ordered Zr0.75Ti0.25O2 (I-42m, No. 121) by ML-HSE06 => total (electronic + ionic) dielectric constant 39
Cr8HgPb7O32 (P1, No. 1) by ML-HSE06 => predicted E_gap 3.0 eV
amorphous Sb64Al20Hf16 oxynitride with 40% N by ML-r2SCAN+rVV10 (remark: a learned potential made the glass) => tensile modulus 90 GPa
monolayer WSi2N4 on Td-WTe2 by ML-r2SCAN+rVV10 => W_ad (unrelaxed) 0.3 J/m^2
Hg3Cs9B3O11 (Pm, No. 6) by ML-HSE06 => electronic dielectric constant 2.9
F-43m InP(100) on R-3m Ba3P2O8(0001) by ML-r2SCAN+rVV10 with HSE06 band edges => VBM of InP relative to Ba3P2O8 2.6 eV
SiO2/Ga3Pd interface by ML-r2SCAN (remark: a learned potential made the glass) => W_sep (unrelaxed) 0.1 J/m^2
Au2RuCsAs3 (F222, No. 22) by ML-r2SCAN => predicted E_gap 0.0 eV
W3SiN6 (P-3m1), (10-13) surface by ML-r2SCAN => surface energy per unit area 2.0 J/m^2
Ta3Ni on amorphous HfO2 by ML-r2SCAN (remark: a learned potential made the glass; this method failed a lab check) => gate electrode EWF 3.8 eV
(010)-oriented GdSBr surface (P21/c, No. 14), from the bulk band edges by ML-HSE06 => IP 7.3 eV
Na3C7H2 (P321, No. 150) by ML-r2SCAN (remark: without LO-TO splitting) => highest phonon wavenumber at q = 0 (without LO–TO splitting) 2093 cm-1
ThPdBaTe3 (Cmcm, No. 63) by ML-r2SCAN+rVV10 => shear modulus 18 GPa
LaMgIn (P63/mmc) by ML-r2SCAN => shear modulus 35 GPa
AlSb–Zn0.375Cd0.625Se0.625Te0.375 heterointerface, pseudomorphic on GaSb(001) by ML-HSE06 with spin–orbit coupling (remark: this method failed a lab check) => VBM of AlSb relative to Zn0.375Cd0.625Se0.625Te0.375 0.7 eV
(10-11)-oriented ZnNi2Y surface (R-3m, No. 166) by ML-RPBE => energy of adsorption of CO (GGA-RPBE) -1.8 eV